Compound & Symmetry & Method & Reflectance at the dip [%] \\
\hline
Y$_{6}$SbTe$_{5}$ & C2/m, No. 12 & ML-r2SCAN+rVV10 & 12.4 \\
Sc$_{6}$CoBi$_{2}$ & P-62m, No. 189 & ML-DFT-r2SCAN & 39.6 \\
Y$_{2}$Ge$_{2}$Sb & P4/mbm, No. 127 & ML-r2SCAN+rVV10 & 50.9 \\
HfNiIrGa & I-4m2, No. 119 & ML-DFT-r2SCAN & 45.8 \\
Hf$_{4}$IrAl & P4/mmm, No. 123 & ML-DFT-r2SCAN & 49.3 \\
Ti$_{3}$Mn$_{8}$Al$_{13}$Mo$_{3}$ & P-6m2, No. 187 & ML-DFT-r2SCAN & 48.0 \\
La$_{3}$YZn$_{3}$Ga$_{2}$Co$_{2}$ & Cmm2, No. 35 & ML-DFT-r2SCAN & 52.7 \\
Sc$_{7}$TiNiTe$_{17}$ & C2/m, No. 12 & ML-DFT-r2SCAN & 35.7 \\
Ca3Cu2As4 & C2/m & ML-r2SCAN+rVV10 & 38.2 \\
Ti$_{4}$MoPd$_{2}$Au & R-3m, No. 166 & ML-DFT-r2SCAN & 50.5 \\
TiIn$_{4}$Mg & F-43m, No. 216 & ML-DFT-r2SCAN & 60.5 \\
Ba$_{6}$Mn$_{2}$Ga & P-31m, No. 162 & ML-r2SCAN+rVV10 & 41.6 \\
Sr$_{7}$Au & Fm-3m, No. 225 & ML-DFT-r2SCAN & 51.3 \\
RhIr2Sn3 & Amm2 & ML-DFT-r2SCAN & 37.4 \\
TaCsPt & Imm2, No. 44 & ML-DFT-r2SCAN & 34.1 \\
NSr$_{2}$LaPt & P4/mmm, No. 123 & ML-DFT-r2SCAN & 21.4 \\
Ga$_{4}$Bi$_{3}$Si & R3m, No. 160 & ML-r2SCAN+rVV10 & 47.4 \\
Li4Pd3Ga & Immm & ML-DFT-r2SCAN & 50.2 \\
V$_{18}$GaMo$_{16}$Ru$_{4}$Pt & P-4m2, No. 115 & ML-DFT-r2SCAN & 57.7 \\
Cs5Bi4 & C2/m & ML-DFT-r2SCAN & 26.1 \\
RuInZnGe & F-43m, No. 216 & ML-DFT-r2SCAN & 41.9 \\
Y2Ni3Ag5 & Cmcm & ML-DFT-r2SCAN & 52.9 \\
Sr$_{2}$MgV$_{3}$As$_{4}$ & Pmmm, No. 47 & ML-DFT-r2SCAN & 31.4 \\
Nb$_{6}$V$_{10}$FeCu & P-1, No. 2 & ML-DFT-r2SCAN & 55.9 \\